ML-r2SCAN+rVV10 predicts that the Ag2SeO4(111)/SrGd2O4(001) interface (remark: this method failed a lab check) has a work per unit area to separate the interface into two free surfaces of 1.18 J m-2.